Approximate values from a learned model for possibly hypothetical materials (not simulated directly).

According to ML-r²SCAN+rVV10, amorphous hafnium titanium tantalum magnesium oxide (Ti/(Hf+Ti+Ta+Mg) = 0.14, Ta/(Hf+Ti+Ta+Mg) = 0.05, Mg/(Hf+Ti+Ta+Mg) = 0.04) (remark: a learned potential made the glass) has a density of 8.57 g cm⁻³.
At the ML-r²SCAN+rVV10 level, a-ZrTiHfTaOx (Zr:Ti:Hf:Ta = 55:19:20:6) (remark: a learned potential made the glass) shows a density of 6.24 g cm⁻³.
According to ML-r2SCAN, a-Ni–B–P (29 at.% Ni, 22 at.% B and 49 at.% P) (remark: a learned potential made the glass) has a density of 4.54 g cm⁻³.
At the ML-r²SCAN+rVV10 level, a-Ge–As–Se–S (36 at.% Ge, 14 at.% As, 37 at.% Se and 13 at.% S) (remark: a learned potential made the glass) shows a density of 4.30 g cm⁻³.
At the ML-r²SCAN+rVV10 level, a-Ga–In–Te–S (30 at.% Ga, 23 at.% In, 20 at.% Te and 27 at.% S) (remark: a learned potential made the glass) shows a density of 5.11 g cm⁻³.
According to ML-r²SCAN+rVV10, a-HfSnInOx (Hf:Sn:In = 39:34:27) (remark: a learned potential made the glass) has a density of 7.77 g cm⁻³.
According to ML-r²SCAN+rVV10, a-SiBYOx (Si:B:Y = 59:21:20) (remark: a learned potential made the glass) has a density of 2.86 g cm⁻³.
At the ML-r²SCAN+rVV10 level, a-Sb–Te–Se (2 at.% Sb, 77 at.% Te and 21 at.% Se) (remark: a learned potential made the glass) shows a density of 5.54 g cm⁻³.